These calculated values have been blurred a little, so none is exact

When a nearest-neighbor pair of Si on the C site and substitutional Ga on the Si sublattice in 4H-SiC is calculated with approximate HSE06 (remark: Ga_Si–Si_C(+5) can rearrange into a lower defect; Ga_Si–Si_C(+5) may not be converged; Ga_Si–Si_C(+1) can rearrange into a lower defect; Ga_Si–Si_C can rearrange into a lower defect), the distance of the +5/+1 level below the conduction band is 2.97 eV.
When a nearest-neighbor pair of a H atom at an interstitial site and a vacant O site in monoclinic ZrO2 is calculated with approximate HSE06 (remark: the atom fills the vacancy), the depth of the +1/0 level below the CBM is 0.1 eV.